Machine-learning estimates, not calculations

1. Co(111) [Fm-3m]/K(100) [Im-3m] interface: ML-r2SCAN+rVV10 work of separation W_sep 1.15 J/m^2
2. IrGe(101) [Pnma]/RbDyS2(0001) [R-3m] interface: ML-r2SCAN+rVV10 (remark: this method failed a lab check: work of separation) work of separation W_sep 0.43 J/m^2
3. Li-terminated LiAlO2(101) with an AgMg(110) overlayer: ML-r2SCAN+rVV10 (remark: this method failed a lab check: a work of adhesion's change between two substrates) work of separation W_sep 0.73 J/m^2
4. TiGa3(101) [I4/mmm]/Ta2N(10-10) [P-31m] interface: ML-r2SCAN+rVV10 work of separation W_sep 3.43 J/m^2
5. Nb(110) on TaSi2(11−21) (C40 structure): ML-r2SCAN+rVV10 (remark: this method has passed no lab check, and failed one on pairs that react) work of separation W_sep 4.17 J/m^2
6. Y2C(10-14) [R-3m]/SrTa2O6(001) [Pnma] interface: ML-r2SCAN+rVV10 (remark: this method failed a lab check: work of separation) work of separation W_sep 1.93 J/m^2
7. GaAs(110) [F-43m]/CaSnO3(01-12) [R-3] interface: ML-r2SCAN+rVV10 work of separation W_sep 1.05 J/m^2
8. Zr3Ge(100) [P42/n]/Sr3Sn2O7(100) [Cmcm] interface: ML-r2SCAN+rVV10 (remark: this method failed a lab check: work of separation) work of separation W_sep 2.01 J/m^2
9. WC(10-10) [P-6m2]/SrZrO3(010) [Pnma] interface: ML-r2SCAN+rVV10 (remark: this method failed a lab check: work of separation) work of separation W_sep 1.5 J/m^2
10. ZrTe5(010) [Cmcm]/YbPd(110) [Pm-3m] interface: ML-r2SCAN+rVV10 work of separation W_sep 1.32 J/m^2
11. Nb2C(0001) with a TiAl(101) overlayer: ML-r2SCAN+rVV10 (remark: this method has passed no lab check, and failed one on pairs that react) work of separation W_sep 4.33 J/m^2
12. Mo3B2(100) [P4/mbm]/TaNi2(001) [I4/mmm] interface: ML-r2SCAN+rVV10 work of separation W_sep 5.38 J/m^2
13. Sr2Ta2O7(010) [Cmcm]/Ge(110) [Fd-3m] interface: ML-r2SCAN+rVV10 work of separation W_sep 0.68 J/m^2
14. TaGe2(0001) [P6222]/Pa(101) [I4/mmm] interface: ML-r2SCAN+rVV10 work of separation W_sep 3.59 J/m^2
15. AgCl(100) [Fm-3m]/ZnGa2O4(100) [Fd-3m] interface: ML-r2SCAN+rVV10 work of separation W_sep 0.7 J/m^2
16. ThRh3(100) [Pm-3m]/SrAg5(0001) [P6/mmm] interface: ML-r2SCAN+rVV10 work of separation W_sep 3.1 J/m^2
17. V2O5(001) with a Ru(0001) overlayer: ML-r2SCAN+rVV10 (remark: this method failed a lab check: a work of adhesion's change between two substrates) work of separation W_sep 1.19 J/m^2
18. Rh(100) [Fm-3m]/MgSiAs2(001) [I-42d] interface: ML-r2SCAN+rVV10 (remark: this method failed a lab check: work of separation) work of separation W_sep 3.51 J/m^2
19. Cmcm NbB(010) on Cmcm HfGe2(021): ML-r2SCAN+rVV10 work of separation W_sep 3.69 J/m^2
20. TaTe4(100) [P4/mcc]/IrGe(001) [Pnma] interface: ML-r2SCAN+rVV10 work of separation W_sep 0.85 J/m^2
21. Pt2Si(112) [I4/mmm]/Ir(111) [Fm-3m] interface: ML-r2SCAN+rVV10 work of separation W_sep 3.81 J/m^2
22. MnPt(101) [P4/mmm]/Cu(110) [Fm-3m] interface: ML-r2SCAN+rVV10 work of separation W_sep 3.02 J/m^2
23. Ca(110) [Fm-3m]/SrY2O4(001) [Pnma] interface: ML-r2SCAN+rVV10 (remark: this method failed a lab check: work of separation) work of separation W_sep 1.03 J/m^2
24. Pd20Te7(11-20) [R-3]/BiI3(0001) [R-3] interface: ML-r2SCAN+rVV10 (remark: this method failed a lab check: work of separation) work of separation W_sep 0.59 J/m^2